Neural-network predictions for possibly hypothetical materials (not calculations).

Crystal  Symmetry  System  Functional  Remark  Result
amorphous Al0.8Hf0.2O1.6 on SiGe  -  -  ML-r2SCAN with hybrid band edges  a learned potential made the glass; this method failed a lab check  electron barrier from SiGe into Al0.8Hf0.2O1.6 2.18 eV
Zn2FeF6  P42/mnm  at 300 K  ML-r2SCAN+U  -  lattice thermal conductivity κ_l in the absence of isotopic disorder 6.4 W/mK
melt-quenched amorphous scandium hafnium lanthanum oxide (Hf/(Sc+Hf+La) = 0.23, La/(Sc+Hf+La) = 0.11)  -  -  ML-r2SCAN  a learned potential made the glass  ε(0) 21.1
MgCdBe2S4  Pc, no. 7  temperature: 300  ML-r2SCAN+rVV10  -  isotope-pure κ_ph at T = 300 K, averaged over directions (BTE, r2SCAN) 9.4 W/mK
RbHIF7  P-421m, no. 113  -  ML-r2SCAN  -  effective mass of electrons 5.7 m_0
Sc3In4Ga2N9  Cmc21, no. 36  -  ML-HSE06  -  estimated band gap 2.20 eV
Tl3LaAs2S8  C2/c  (221) surface, from the bulk band edges  ML-r2SCAN+rVV10  -  ionization potential 5.66 eV
(110)-oriented SrGa2Sn3 surface  C2/m, no. 12  -  ML-r2SCAN  -  surface energy 0.51 J m-2
crystalline Mo3HfC4 gate on a-ZrO2, interfacial oxygen 7 nm⁻²  -  -  ML-r2SCAN  a learned potential made the glass; this method failed a lab check  EWF 4.11 eV
CdLa2O4  Fd-3m, no. 227  neutral O vacancy, μ_O at the O-rich limit  ML-r2SCAN  -  defect formation enthalpy ΔH_f 4.80 eV
CuMn2S2O6F6  P-1, no. 2  -  ML-r2SCAN+rVV10  without LO-TO splitting  highest phonon wavenumber at q = 0 (without LO–TO splitting) 1174 cm-1
CaISn  P63mc, no. 186  interstitial Ca diffusion, path: the easiest  ML-r2SCAN on a learned potential's paths  -  barrier height for migration 0.78 eV
CsCe2Br6  P-31m, no. 162  -  ML-r2SCAN+U+rVV10  -  B_0 13.9 GPa
InPbNpBr6  P-31c, no. 163  -  ML-r2SCAN+U  -  estimated band gap 2.43 eV
Al(111) on MoC(10−11) (tungsten carbide structure)  -  -  ML-r2SCAN+rVV10  this method failed a lab check  ideal work of separation 3.20 J m-2
Sn(O2)2  I41/amd  (112) surface, from the bulk band edges  ML-r2SCAN  -  ionization potential 7.45 eV
(10-13)-oriented ThSTe surface  P6/mmm, no. 191  from the bulk band edges  ML-r2SCAN  -  ionization potential 5.34 eV
amorphous In74Zn18Ga8 oxide  -  -  ML-r2SCAN+rVV10  a learned potential made the glass  formation energy per atom -1.76 eV/atom
Mg3V2S8  R-3m, no. 166  temperature: 300  ML-r2SCAN  -  isotope-pure κ_ph at T = 300 K, averaged over directions (BTE, r2SCAN) 3.9 W/mK
(30-31)-oriented Ca6PtSb2 surface  P-62m, no. 189  -  ML-r2SCAN  -  WF 2.77 eV
melt-quenched amorphous Si–Se (28 at.% Si and 72 at.% Se)  -  -  ML-r2SCAN+D3  a learned potential made the glass  formation energy per atom -0.33 eV/atom
In0.125Al0.125Ga0.75As/In0.1875Al0.25Ga0.5625As0.9375Sb0.0625 on GaAs(001)  -  -  ML-HSE06 with spin–orbit coupling  this method failed a lab check  electron barrier from In0.125Al0.125Ga0.75As into In0.1875Al0.25Ga0.5625As0.9375Sb0.0625 0.08 eV
ordered Sc0.75In0.25N  P-3m1, no. 164  N vacancy  ML-DD-RSH-CAM  further charges may be stable  (0/-1) charge transition level above the VBM 1.75 eV
melt-quenched amorphous aluminum barium boron silicon oxide (Ba/(Al+Ba+B+Si) = 0.2, B/(Al+Ba+B+Si) = 0.19, Si/(Al+Ba+B+Si) = 0.12)  -  -  ML-r2SCAN with HSE06's shift  a learned potential made the glass; this method failed a lab check  estimated Tauc-plot optical bandgap 6.07 eV
CsRbAl2Tl2Ga2Cl16  Pmm2, no. 25  -  ML-r2SCAN+rVV10  -  effective mass of electrons 1.90 m_0
W  Im-3m  dilute Mn solute  ML-r2SCAN  -  solution enthalpy referenced to the pure solute element 0.63 eV
Be5Au/c-BN (110) Schottky junction  -  -  ML-r2SCAN  -  specific interface energy γ_i 2.53 J m-2
NiZnGa4  P4/mbm  -  ML-PBEsol  -  shear modulus 35.1 GPa
MgB2/BAs (001) Schottky junction  -  -  ML-r2SCAN with HSE06 band edges  this method failed a lab check  n-type barrier height 1.18 eV
face-centered cubic platinum  -  Ir as a dilute alloying solute  ML-r2SCAN  -  solution enthalpy referenced to the pure solute element 0.07 eV
CuGa2AsSe2  I-4m2  Mg on Cu's site  ML-r2SCAN with HSE06 band edges  further charges may be stable  (+1/0) charge transition level above the VBM 0.88 eV
melt-quenched amorphous tantalum yttrium oxide (Y/(Ta+Y) = 0.26)  -  -  ML-r2SCAN  a learned potential made the glass  ε(0) 18.7